Estimated by a model fitted to DFT

## Th2N2Te(103) (I4/mmm) grown on PbSe(110) (Fm-3m)
ML-r2SCAN+rVV10 results
ideal work of separation: 0.74 J m⁻²

## Im-3m W(110) on Fm-3m Xe(100)
ML-r2SCAN+rVV10 results
remark: this method failed a lab check: work of separation
ideal work of separation: 0.22 J m⁻²

## HfH2(101) (I4/mmm) grown on LaH2(111) (Fm-3m)
ML-r2SCAN+rVV10 results
ideal work of separation: 1.21 J m⁻²

## MgB2(10-10) (P6/mmm) grown on Y2C(0001) (R-3m)
ML-r2SCAN+rVV10 results
ideal work of separation: 3.73 J m⁻²

## ZrGeO4(001) (I41/a) grown on HgCdO2(11-1) (C2/m)
ML-r2SCAN+rVV10 results
ideal work of separation: 1 J m⁻²

## PtCoO2(01-12) (R-3m) grown on V2GaC(0001) (P63/mmc)
ML-r2SCAN+rVV10 results
ideal work of separation: 4.68 J m⁻²

## Co2FeGa(100) (Fm-3m) grown on ScSb(100) (Fm-3m)
ML-r2SCAN+rVV10 results
ideal work of separation: 3.16 J m⁻²

## P63/mmc ZrNi3(10-10) on I-42d AgGaSe2(101)
ML-r2SCAN+rVV10 results
remark: this method failed a lab check: work of separation
ideal work of separation: 2.29 J m⁻²

## Ti2AlC(0001) (P63/mmc) grown on YSb(100) (Fm-3m)
ML-r2SCAN+rVV10 results
ideal work of separation: 2.5 J m⁻²

## Ta5Ge3(110) (I4/mcm) grown on YAg(110) (Pm-3m)
ML-r2SCAN+rVV10 results
ideal work of separation: 3 J m⁻²

## SrPd5(11-21) (P6/mmm) grown on Ca2Ge(001) (Pnma)
ML-r2SCAN+rVV10 results
remark: this method failed a lab check: work of separation
ideal work of separation: 2.31 J m⁻²

## SrNb4O6(001) (P4/mmm) grown on ZrAl3(001) (I4/mmm)
ML-r2SCAN+rVV10 results
ideal work of separation: 1.9 J m⁻²

## Ti(0001) (P63/mmc) grown on ScAlN2(100) (Pmc21) [wurtzite (11-20)]
ML-r2SCAN+rVV10 results
remark: this method failed a lab check: work of separation
ideal work of separation: 3.78 J m⁻²

## Cu6Sn5(100) (C2/c) grown on PaAs2(001) (P4/nmm)
ML-r2SCAN+rVV10 results
ideal work of separation: 1.22 J m⁻²

## wurtzite-type AlN(11−20)–Sn(100) interface
ML-r2SCAN+rVV10 results
remark: this method failed its lab check
ideal work of separation: 0.99 J m⁻²

## Ba3SnO(110) (Pm-3m) grown on CoAl2O4(110) (Fd-3m)
ML-r2SCAN+rVV10 results
remark: this method failed a lab check: work of separation
ideal work of separation: 1.56 J m⁻²

## Ti2O3(0001) (R-3c) grown on Bi2O2Se(103) (I4/mmm)
ML-r2SCAN+rVV10 results
remark: this method failed a lab check: work of separation
ideal work of separation: 2.21 J m⁻²

## Pd2Si(0001) (P-62m) grown on ZrTe(11-20) (P-6m2)
ML-r2SCAN+rVV10 results
ideal work of separation: 2.15 J m⁻²

## TmIn3(110) (Pm-3m) grown on HfMo2(111) (Fd-3m)
ML-r2SCAN+rVV10 results
ideal work of separation: 3.49 J m⁻²

## MnP-type NiSi(210)–Hf(0001) interface
ML-r2SCAN+rVV10 results
remark: this method has passed no lab check, and failed one on pairs that react
ideal work of separation: 3.84 J m⁻²

## V3Sb(110) (Pm-3n) grown on Rh(111) (Fm-3m)
ML-r2SCAN+rVV10 results
ideal work of separation: 6.03 J m⁻²

## P63/mmc K3Sb(0001) on R-3c InF3(0001)
ML-r2SCAN+rVV10 results
ideal work of separation: 1.12 J m⁻²

## BaPbO3(001) (Imma) grown on GeTe(11-20) (R3m)
ML-r2SCAN+rVV10 results
ideal work of separation: 1.65 J m⁻²

## BaNbO3(110) (Pm-3m) grown on CoO(100) (Fm-3m)
ML-r2SCAN+rVV10 results
remark: this method failed a lab check: work of separation
ideal work of separation: 1.04 J m⁻²

## ZrNi3(10-10) (P63/mmc) grown on PrOI(001) (P4/nmm)
ML-r2SCAN+rVV10 results
remark: this method failed a lab check: work of separation
ideal work of separation: 0.58 J m⁻²

## V5Si3(100) (I4/mcm) grown on Ru(10-11) (P63/mmc)
ML-r2SCAN+rVV10 results
ideal work of separation: 5.58 J m⁻²

## Pt(100) (Fm-3m) grown on GaP(100) (F-43m)
ML-r2SCAN+rVV10 results
remark: this method failed a lab check: work of separation
ideal work of separation: 4.13 J m⁻²

## Y2C(0001) (R-3m) grown on Co(100) (Fm-3m)
ML-r2SCAN+rVV10 results
ideal work of separation: 3.25 J m⁻²

## NaF(100) (Fm-3m) grown on Cs2HgO2(001) (I4/mmm)
ML-r2SCAN+rVV10 results
ideal work of separation: 0.28 J m⁻²

## MoO2(001) (P42/mnm) grown on Mo2C(111) (Pbcn)
ML-r2SCAN+rVV10 results
ideal work of separation: 3.12 J m⁻²

## Co2AlSi2(01-11) (P-3m1) grown on CsF(100) (Fm-3m)
ML-r2SCAN+rVV10 results
remark: this method failed a lab check: work of separation
ideal work of separation: 0.34 J m⁻²

## Rb2Te(111) (Fm-3m) grown on InF3(0001) (R-3c)
ML-r2SCAN+rVV10 results
ideal work of separation: 0.51 J m⁻²